Wherever a method is named below, the value is a machine-learned estimate of what it would give, not a calculation or measurement. Some random noise has been added.

Within the ML-estimated r2SCAN+rVV10 approximation, the relaxed separation energy per unit area for Au(111) on NbC(110) (rock salt structure) with 9.1 atoms of Cl per square nanometre between them (remark: this method has passed no lab check, and failed one on pairs that react) takes the value 0.71 J/m2.
For Zn(0001) deposited over 0.80 ML of H on rock salt-type LiCl(001) (remark: this method failed a lab check: a work of adhesion's change between two substrates), we find the ML-estimated r2SCAN+rVV10 interfacial work of separation to be 0.22 J/m².
What does ML-estimated r2SCAN give for the work of separation (relaxed, with the impurity staying on whichever surface gives the lower energy) of Mo(110) on Ru-ended caesium chloride-type RuSi(111) with 3.4e14 C atoms per square centimetre where the two meet (remark: not checked against measurements)? 3.61 J/m2.
For the Mg(0001)/rhombohedral oxyfluoride-type YOF(0001) junction incorporating a sheet density of 6.9e14 O atoms per cm² (remark: this method failed a lab check: a work of adhesion's change between two substrates), ML-estimated r2SCAN+rVV10 gives the interfacial work of separation as about 0.7 J/m².
Modelling Ni(111) on RuO2(110) (rutile structure) with S at a dose of 5.1e14 cm^-2 between them (remark: not checked against measurements) with ML-estimated r2SCAN, one finds that the relaxed work of separation (cost per unit area of detaching the film, with the impurity on the more favourable face) is about 1.3 J/m².
The ML-estimated r2SCAN+rVV10 value of the relaxed work of adhesion for Ta(110) on Co2Si-type Ni2Si(100) with 0.60 ML of Ti where the two meet (remark: this method has passed no lab check, and failed one on pairs that react) is 4.6 J/m².
Estimated relaxed separation work (lower of the values for leaving the impurity on the film or on the substrate) for Mg(0001) in contact with MgO(001) (rock salt structure) across an interface containing a sheet density of 3.1e14 H atoms per cm² (remark: this method failed a lab check: a work of adhesion's change between two substrates) (ML-estimated r2SCAN+rVV10): about 0.6 J/m2.
In ML-estimated r2SCAN+rVV10, the separation energy per unit area (after relaxation, impurity kept on the side that minimizes the energy) associated with an overlayer of Au(001) on MnP-type NiGe(011) with 3.7e14 N atoms per square centimetre at the buried interface (remark: this method has passed no lab check, and failed one on pairs that react) is about 1.9 J/m².
The short answer is that the ML-estimated r2SCAN+rVV10 relaxed interfacial work of separation for a film of Cu(001) on rutile-type SnO2(110) with S at an areal density of 7.0 nm^-2 at the interface (remark: this method failed a lab check: a work of adhesion's change between two substrates) is about 0.6 J/m².
Question: For the interface between RuAl(110) and VC(001) (rock salt structure) containing an amount of B equivalent to 0.17 ML (remark: not checked against measurements), what is the work of separation (relaxed separated slabs minus the joined interface, per unit area, with the impurity on its preferred side) in ML-estimated r2SCAN? Answer: 2.8 J/m².
